Learned estimates of DFT results for possibly hypothetical materials (not first-principles results)

Within ML-r²SCAN+rVV10, P63mc MoN(10-10) on Fm-3m NdSb(100) (remark: this method failed a lab check) is found to have a work of separation W$_{sep}$ of 1.73 J m⁻².
Within ML-r2SCAN meta-GGA, K$_{5}$Fe$_{8}$Te$_{10}$ (space group Fd$\bar{3}$m, No. 227) is found to have an electron effective mass m* of 4.1 m₀.
Within ML-r²SCAN with HSE06 band edges, a Zn vacancy (VZn) in CuZn$_{2}$GaSe$_{4}$ (space group I$\bar{4}$2m, No. 121) (growth conditions most conducive to defect formation) (remark: further charges may be stable) is found to have a formation energy for E$_{F}$ in the middle of the band gap of 0.55 eV.
MgZnGa$_{4}$Te$_{4}$Se$_{4}$ (space group P31c, No. 159) was studied in ML-r2SCAN meta-GGA, where its static dielectric constant κ equals 10.5.
A Ti-for-Ga substitution (TiGa) in ordered In$_{0.75}$Ga$_{0.25}$P (space group P$\bar{4}$3m, No. 215) (growth conditions most conducive to defect formation) was studied in ML-r²SCAN with HSE06 band edges (remark: further charges may be stable), where its formation energy for E$_{F}$ in the middle of the band gap equals 1.40 eV.
a Ta$_{3}$Au$_{2}$Se(1 1 1) slab (space group P4/nmm, No. 129) was studied in ML-r2SCAN meta-GGA, where its r²SCAN adsorption energy of O equals -2.15 eV.
Within ML-DFT (PBEsol), Ti$_{4}$VC$_{5}$ (space group C2/m, No. 12) is found to have a modulus of rigidity (G) of 207 GPa.
Within ML-r2SCAN meta-GGA, Tb$_{3}$Bi$_{3}$Ga$_{8}$ (space group Immm, No. 71) is found to have a Drude plasma energy ħΩ_p of 3.78 eV.
a CW$_{7}$(3 1 2) slab (space group P4/mmm, No. 123) was studied in ML-r²SCAN+rVV10, where its surface energy per unit area equals 3.75 J m⁻².
a-B$_{0.66}$Lu$_{0.26}$Hf$_{0.08}$O$_{0.87}$N$_{0.45}$ was studied in ML-r²SCAN+rVV10 (remark: a learned potential made the glass), where its modulus of elasticity in tension equals 90 GPa.
the junction between AlAs$_{0.5625}$Sb$_{0.4375}$ and Al$_{0.625}$Ga$_{0.375}$P$_{0.5}$Sb$_{0.5}$ on a (110) InP substrate was studied in ML-HSE06 + SOC (remark: this method failed a lab check), where its conduction band offset E$_{c}$(Al$_{0.625}$Ga$_{0.375}$P$_{0.5}$Sb$_{0.5}$) − E$_{c}$(AlAs$_{0.5625}$Sb$_{0.4375}$) equals 0.00 eV.
the junction between lead titanate and PbZr$_{0.25}$Ti$_{0.75}$O$_{3}$ on a (001) KNbO$_{3}$ substrate was studied in an ML model of a dielectric-dependent hybrid + SOC (remark: this method failed a lab check), where its conduction band offset E$_{c}$(PbZr$_{0.25}$Ti$_{0.75}$O$_{3}$) − E$_{c}$(PbTiO$_{3}$) equals -0.02 eV.
Within ML-r²SCAN+U, NbV2Cr2O10 (space group Pna21) is found to have a modulus of rigidity (G) of 94 GPa.
Within ML-r2SCAN meta-GGA, Mn$_{2}$Cu$_{6}$Ag$_{3}$Pd$_{14}$Au$_{3}$ (space group Cm, No. 8) is found to have a bulk modulus of 161 GPa.
ZrRuSi on InGaP2(110) was studied in ML-r²SCAN with HSE06 band edges (remark: this method failed a lab check), where its E$_{c}$ − E$_{F}$ at the interface equals 0.74 eV.
Within ML-r²SCAN+U, a tetragonal perovskite Bi$_{2}$ZnVO$_{6}$(1 0 1) slab is found to have an IP of 4.74 eV.